Al$_{0.6875}$Ga$_{0.3125}$N/Cd$_{0.0625}$Zn$_{0.9375}$O heterostructure on GaN(0001) / ML-HSE06+SOC (remark: this method failed a lab check) / valence band step from Cd$_{0.0625}$Zn$_{0.9375}$O to Al$_{0.6875}$Ga$_{0.3125}$N: -0.51 eV
In$_{2}$B$_{4}$RuCO$_{12}$ [P$\bar{1}$, No. 2] / ML-r²SCAN+U (remark: without LO-TO splitting) / maximum zone-center phonon frequency (no LO-TO splitting): 1522 cm^-1